ML-r2SCAN predicts that a film of Zr₅Si₃ on In₂AsP(001) has an interface energy per unit area of -0.27 J m-2. ML-r2SCAN predicts that YAu on N-terminated diamond(001) has an interface energy per unit area of 1.32 J m-2. ML-r2SCAN gives a film of TaMoN on silicon(001), with interfacial La an interface energy per unit area of 0.27 J m-2. ML-r2SCAN predicts that a film of zirconium monogermanide on InGaP₂(001) has an interface energy per unit area of 0.13 J m-2. ML-r2SCAN gives a film of Ti₂AlN on AlGaN₂(0001) an interface energy per unit area of -2.01 J m-2. ML-r2SCAN predicts that a film of hafnium diboride on indium phosphide (001) has an interface energy per unit area of 1.56 J m-2. ML-r2SCAN gives a film of erbium on InGaAs₂(110) an interface energy per unit area of -3.52 J m-2. ML-r2SCAN predicts that a film of Cr₃Ge on cadmium telluride (001) has an interface energy per unit area of 1.66 J m-2. ML-r2SCAN predicts that a film of BaGe₆ on zinc oxide (0001) has an interface energy per unit area of -0.35 J m-2. ML-r2SCAN gives ScPd2Ga on AlGaAs2(110) an interface energy per unit area of 0.55 J m-2. ML-r2SCAN predicts that TaB2 on β-Ga2O3(100) has an interface energy per unit area of 1.11 J m-2. ML-r2SCAN predicts that a film of tantalum on indium arsenide (110) has an interface energy per unit area of 0.20 J m-2. ML-r2SCAN gives a film of PtGa₂ on aluminum phosphide (110) an interface energy per unit area of 0.97 J m-2. ML-r2SCAN predicts that a film of YCu₂ on beryllium telluride (001) has an interface energy per unit area of -0.60 J m-2. ML-r2SCAN predicts that a film of Er₃Si₅ on Ga₂AsSb(001) has an interface energy per unit area of 0.17 J m-2. ML-r2SCAN gives a film of RhSn₂ on cadmium telluride (001) an interface energy per unit area of 0.74 J m-2. ML-r2SCAN predicts that a film of V₂Ga₅ on H-terminated diamond(111) has an interface energy per unit area of 0.35 J m-2. ML-r2SCAN gives a film of nickel on cadmium sulfide (10-10) an interface energy per unit area of 1.12 J m-2. ML-r2SCAN predicts that a film of Ti₂Ga on AlGaN₂(10-10) has an interface energy per unit area of -0.10 J m-2. ML-r2SCAN predicts that a film of molybdenum sesquisulfide on Cd₂SeTe(110) has an interface energy per unit area of 0.46 J m-2. ML-r2SCAN predicts that a film of hafnium monosilicide on In₂AsP(110) has an interface energy per unit area of 0.80 J m-2. ML-r2SCAN gives a film of La₂Sn₅ on silicon(001), with interfacial Mo an interface energy per unit area of 0.72 J m-2. ML-r2SCAN predicts that a film of molybdenum monoboride on AlGaAs₂(001) has an interface energy per unit area of 1.97 J m-2. ML-r2SCAN predicts that a film of ditantalum silicide on c-BN(110) has an interface energy per unit area of 3.96 J m-2. ML-r2SCAN predicts that YPt3 on β-Ga2O3(001) has an interface energy per unit area of 0.24 J m-2. ML-r2SCAN gives a film of triiron silicide on germanium(111) an interface energy per unit area of 1.91 J m-2. ML-r2SCAN predicts that ScPd on InGaAs2(001) has an interface energy per unit area of -0.07 J m-2. ML-r2SCAN predicts that GdB2 on AlGaN2(10-10) has an interface energy per unit area of 0.83 J m-2. ML-r2SCAN predicts that a film of MgIn on cadmium sulfide (0001) has an interface energy per unit area of -0.93 J m-2. ML-r2SCAN gives a film of HfMo₂ on gallium antimonide (001) an interface energy per unit area of 0.63 J m-2. ML-r2SCAN gives a film of niobium trialuminide on N-terminated diamond(110) an interface energy per unit area of 4.98 J m-2. ML-r2SCAN predicts that Ti5Si3 on ZnS(001) has an interface energy per unit area of 0.24 J m-2.